Estimates from a network trained on simulations for real and hypothetical materials.

NbRuSe4 homobilayer / ML-r²SCAN+rVV10 (remark: this method failed a lab check) / ideal work of separation 0.37 J m-2
YCo2Ge2 [Pm-3n, #223] / ML-PBEsol+SOC / intrinsic resistivity at 300 K 27 μΩ cm
Tl2HgGeSe4 [Pna21, #33] / ML-r²SCAN+rVV10 / effective mass of a hole (m*_h) 0.9 mₑ
amorphous Al0.49Zr0.44La0.07O1.72 / ML-r²SCAN+rVV10 (remark: a learned potential made the glass) / modulus of elasticity in tension 136 GPa
NaAg2Te2 [P-3m1, #164], neutral V_Ag center, Ag-rich / ML-DFT-r2SCAN / defect formation enthalpy ΔH_f 0.7 eV
SrMoO3(110) covered by RuAl(110) / ML-r²SCAN+rVV10 (remark: this method failed a lab check) / work of separation W_sep 2.2 J m-2
Nb3Ru in contact with amorphous HfO2 / ML-DFT-r2SCAN (remark: a learned potential made the glass) / work of separation with slabs frozen at the interface geometry 3.0 J m-2
GdBiSe3 [R3m], (11-20) surface / ML-r²SCAN+rVV10 / ionization potential (IP) 5.2 eV
Ba2FeBi2HSi4CO16 [P-1] / ML-r²SCAN+U / conduction-band effective mass 38 mₑ
C8H12Cl4CuN6 [P21/c, #14] / ML-r²SCAN+rVV10 / conduction-band effective mass 16 mₑ
NaIn2Ni3O9 [C2/c, #15] / ML-r²SCAN+U, with HSE06's ε∞ / ε_s 13
VO2F [Cc] / ML-DFT-r2SCAN / conduction-band effective mass 1.6 mₑ
ZnGdF5(010) surface [P21/c, #14] / ML-DFT-r2SCAN / ionization potential (IP) 8.6 eV
CuAl2 [I4/mcm, #140], Al_Cu + Cu_Al antisite pair, charge: 0 / ML-DFT-r2SCAN / site-exchange energy for two neighboring atoms 1.1 eV
Bi2CdGeO6 [Pbcn, #60] / ML-DFT-r2SCAN / conduction-band effective mass 0.6 mₑ
C12H10MgO5S [C2/c, #15], N_O center / ML-DFT-HSE06 (remark: further charges may be stable) / (0/-) thermodynamic transition level above the valence band edge 1.8 eV
Ba3LaZn5Ga8 [R3, #146] / ML-DFT-r2SCAN / compression modulus 53 GPa
CaThTaB16 [Cmmm] / ML-DFT-r2SCAN / intrinsic resistivity at 300 K 15 μΩ cm
MgIrO4 [P21/c, #14], neutral V_O center, O-rich / ML-DFT-r2SCAN / defect formation enthalpy ΔH_f 2.0 eV
SrMgH4 [Cmcm] / ML-DFT-HSE06 / high-frequency dielectric constant ε_∞ 3.9
SiN2O7 [Pc, #7], temperature: 300 K / ML-DFT-r2SCAN / isotopically pure lattice thermal conductivity 1.9 W m⁻¹ K⁻¹
In0.0625Ga0.9375As/ZnSe0.75Te0.25 interface, strained to In0.125Al0.875As (001) / ML-HSE06+SOC (remark: this method failed a lab check) / ΔE_c (ZnSe0.75Te0.25 relative to In0.0625Ga0.9375As) 0.3 eV
N-terminated MoN(11−20) covered by Au(001) / ML-r²SCAN+rVV10 (remark: this method failed a lab check) / work of separation W_sep 1.0 J m-2
CoSi2(110)/ML BiOCl contact / ML-r²SCAN+rVV10 / unrelaxed interfacial cleavage energy 0.3 J m-2